Approximate values from a learned model for possibly hypothetical materials (not calculations).

Q: What does ML-r²SCAN+rVV10 give for BP (F4̄3m, #216) (temperature: 300)?
A: The average LTC at 300 K excluding isotope scattering, from r2SCAN Boltzmann transport calculations is 323 W m-1 K-1.

Task: estimate the ML-r2SCAN result for BaCa₃Ga₈Po₁₆ (P1, #1).
Answer: average LTC at 300 K excluding isotope scattering, from r2SCAN Boltzmann transport calculations 0.43 W m-1 K-1

Q: What does ML-r²SCAN+rVV10 give for RbLi₂PS₄ (I4̄2m, #121) (300 K)?
A: The isotopically pure κph is 2.18 W m-1 K-1.

Task: estimate the ML-r2SCAN result for CsGaAs₄ (Pnma, #62).
Answer: average LTC at 300 K excluding isotope scattering, from r2SCAN Boltzmann transport calculations 2.55 W m-1 K-1